According to an ML model of a learned potential, non-crystalline Sb24Si4Se65S7 has a density of 4.66 g/cm³.